LaTaN₂(112) surface [Pnma, #62] / ML-r²SCAN / E_vac − EF 3.16 eV
aluminum antimonide/In₀.₅₆₂₅Al₀.₄₃₇₅As heterojunction, (001) orientation, at the in-plane lattice constant of GaSb / ML-HSE06+SOC (remark: this method failed a lab check) / conduction band discontinuity ΔEc (positive if higher in In₀.₅₆₂₅Al₀.₄₃₇₅As) -0.88 eV
Rb2PbO3 [Pnma], (011) surface / ML-r²SCAN / ionization energy 3.72 eV
calcium stannate/yttrium indium oxide heterojunction, (001) orientation, at the in-plane lattice constant of SrTiO₃ / an ML model of a dielectric-dependent hybrid+SOC (remark: this method failed a lab check) / valence band discontinuity ΔEv (positive if higher in CaSnO₃) -1.04 eV
a-Ta₁₃Sb₁₇Se₇₀ (at.%) / ML-r2SCAN with HSE06's shift (remark: a learned potential made the glass; this method failed a lab check) / predicted Eg (Tauc) 1.35 eV
C₂₀H₁₄Mg₂ [P1, #1] / ML-r2SCAN+rVV10 / hole effective mass mp* 4.5 m_0
Cs2Nb4O11 [Imma] / ML-r²SCAN / rigidity modulus 45.1 GPa
bilayer PtTaS4 / ML-r2SCAN+rVV10 (remark: this method failed a lab check) / separation energy per unit area 0.344 J/m²
4H-SiC–a-Zr₀.₉Ti₀.₁Te₂ interface / ML-r2SCAN with hybrid band edges (remark: a learned potential made the glass; this method failed a lab check) / conduction band offset (Zr₀.₉Ti₀.₁Te₂ relative to 4H-SiC) 0.35 eV
Pd₃B contact to In₂AsP(001) / ML-r²SCAN / interface energy 0.32 J/m²
monolayer BiOBr on IrTe2 / ML-r2SCAN+rVV10 with HSE06 band edges (remark: this method failed a lab check) / electron injection barrier 0.17 eV
tetragonal CuAu(101)/rhombohedral SrZrN₂(101̄4) stack / ML-r2SCAN+rVV10 (remark: this method failed a lab check) / work of separation per unit area 1.41 J/m²
La2S3 [Fddd], interstitial S, in the growth that favours it most / ML-r2SCAN with HSE06 band edges (remark: further charges may be stable) / formation energy (EF = Eg/2) 0.88 eV
Mn₄Zn₆Sn₄MoO₂₄ [Fmm2, #42] / ML-r2SCAN+U (remark: without LO-TO splitting) / maximum zone-center phonon frequency (no LO-TO splitting) 764 cm-1
double-layer NbNi₂Te₂ / ML-r2SCAN+rVV10 (remark: this method failed a lab check) / separation energy per unit area 0.376 J/m²
Ag₂InBSe₄ [I4̄, #82], at a temperature of 300 K / ML-r²SCAN / kL (no isotope scattering) 0.52 W/m-K
C₅H₄NI [Fdd2, #43], nitrogen vacancy (V_N) / ML-HSE (remark: further charges may be stable) / (+/0) thermodynamic transition level above the valence band edge 0.59 eV
film of cubic LiZn(110) on monoclinic lutetium niobate (110), fit 3 / ML-r2SCAN+rVV10 with HSE06 band edges (remark: this method failed a lab check) / electron injection barrier 1.00 eV
C₇H₁₃BF₃N(101̄) surface [P2₁/m, #11] / ML-r2SCAN+rVV10 / ionization energy 6.55 eV
indium antimonide/In₀.₅₆₂₅Al₀.₄₃₇₅As₀.₃₇₅Sb₀.₆₂₅ heterojunction, (001) orientation, at the in-plane lattice constant of InP / ML-HSE06+SOC (remark: this method failed a lab check) / conduction band discontinuity ΔEc (positive if higher in In₀.₅₆₂₅Al₀.₄₃₇₅As₀.₃₇₅Sb₀.₆₂₅) 0.35 eV
Li₂SrPH [Cmcm, #63] / ML-r²SCAN / predicted VBM–CBM gap 1.70 eV
potassium niobate/BaZr₀.₅Ti₀.₅O₃ heterojunction, (001) orientation, at the in-plane lattice constant of AgTa₀.₇₅Nb₀.₂₅O₃ / an ML model of a dielectric-dependent hybrid+SOC (remark: this method failed a lab check) / valence band discontinuity ΔEv (positive if higher in KNbO₃) 0.04 eV
Al(Ir) alloy at 750 K / ML-r²SCAN / ΔG_seg at grain boundaries -0.62 eV
Ga₈Cu₂RuAu [Cm, #8] / ML-r²SCAN / plasma frequency 4.74 eV
Y₆FeSi₂S₁₄(0001) surface [P3, #143] / ML-RPBE / Ead of H using RPBE 0.25 eV
Mg₇SiN₆ [Ibam, #72] / ML-r²SCAN / εs 13.0
Ge dissolved in Co (hcp) at 750 K / ML-r²SCAN / ΔG_seg at grain boundaries -0.28 eV
Ca₃AsI₃ [I4₁32, #214] / ML-HSE / ion-clamped dielectric constant 4.59
a-SnO₂-In₂O₃-Ga₂O₃ (molar ratio 57.1:21.4:21.4) / ML-r²SCAN (remark: a learned potential made the glass) / εs 14.4
NiAs-type rhodium monotelluride (101̄1)/hexagonal aluminum nitride (101̄0) stack, fit 2 / ML-r2SCAN+rVV10 (remark: this method failed a lab check) / work of separation per unit area 1.44 J/m²
Pd₈AsP₂ [C2/m, #12] / ML-r²SCAN / E_f -0.45 eV atom⁻¹
PdTi [Pnma], Ti and Pd on each other's sites, charge: 0 / ML-r²SCAN / energy cost of swapping two nearby atoms 1.38 eV